Estimates, from a fitted model

Table. ML-estimated band gap [eV].
cadmium gallium nickel oxide CdGa2NiO5 = 2.88
Se0.04S0.96 = 2.58
Rb-Bi-Au compound RbBi0.8Au0.2 = 0.49
Sb0.1P0.9RuS = 1.13
(NH4)2CuF2Cl2 = 3.29
aluminum tantalum selenide AlTa4Se8 = 0.19
beryllium arsenide BeAs2 = 1.22
Sr0.25Mg0.75CuSF = 3.18
BiPPt = 0.06
K2PbBr4 = 3.32
potassium rubidium boride K0.7Rb0.3B5.67 (Pm-3m) = 1.91
strontium iron nickel oxide SrFe0.2Ni0.8O3 = 0.89
lead tin selenide Pb2SnSe4 = 0.51
Al2GeTe3 = 1.34
CsTa3(BiO3)4 = 3.06
rubidium potassium oxide Rb1.8K0.2O2 (Immm) = 3.02
NaScS2Cl2O15 = 6.04
calcium rubidium selenide Ca0.9Rb0.1Se = 3.74
GdBr2.4Cl0.6 (P63/m) = 4.63
Al0.927Te0.95S0.05 = 1.95
Tm0.94Sm0.06V2InO8 = 3.20
sodium strontium oxide Na8Sr5O10 = 4.68
Sn0.4In0.6Bi2Te4 (R-3m) = 0.27
sodium tin antimonide NaSnSb = 0.38
K2Mo2Te2O11 = 3.50
Rb2Ge2.95Al0.05Bi2S10 = 2.02
lithium dimolybdate = 3.54
Ni0.2425Pt0.7275S2 = 0.64
Rb2As2RhS6 (P21/c) = 1.60
Fe2BSb3O12 = 2.62
Bi1.01Sb0.99Se3 = 0.83
yttrium iridium manganese oxide Y2IrMnO6 = 0.73